Neither calculated nor measured, every value below is a machine-learned model's estimate of what the named method would find. Some random noise has been added.

For a system consisting of the Cuᵢ–Clᵢ center in rutile tin(IV) oxide, the estimated HSE binding energy (positive if they attract) (between neutral defects) is 1.8 eV.
For TiAl(101) bonded to fluorite-type NiSi2(111) with a sheet density of 9.0e14 B atoms per cm² in between (remark: this method has passed no lab check, and failed one on pairs that react), estimated r2SCAN+rVV10 gives the relaxed separation energy per unit area as 2.7 J/m².
Modelling a Na<sub>i</sub>-Zn<sub>i</sub> pair in zinc-blende boron monoarsenide with estimated HSE, one finds that the binding energy (positive if they attract) (between neutral defects) is 1.3 eV.
The estimated HSE value of the binding energy (neutral defects, positive if bound) for a complex of a substitutional silver atom and the nickel interstitial (Ag(Ge)–Ni(i)) in diamond-cubic germanium is 0.9 eV.
Estimated pairing energy for neutral defects (positive means attraction) for a complex of an Y atom occupying a Si lattice site and an interstitial Ru atom in zinc-blende SiGe (chemically ordered alloy) (estimated HSE): about 2.1 eV.
The estimated HSE data give the pairing energy (positive if bound) for neutral pair from neutral constituents for the N_i-Cu_i associate in cubic Sc2O3 as about 3.9 eV.
For interstitial Zn placed at the Sn-on-Ge(001) interface (remark: an idealized interface), we find the estimated r²SCAN minimum segregation energy (interface minus semiconductor interior, at the most favourable site) to be -2.2 eV.
The estimated r²SCAN result for the interface segregation energy (referenced to the dopant inside the semiconductor, negative if the best interface site attracts it) of B on the Si sublattice at the interface that Si(110) forms with Ti3Cu4 (relaxed from COD 1525233) (remark: an idealized interface) is -1.2 eV.
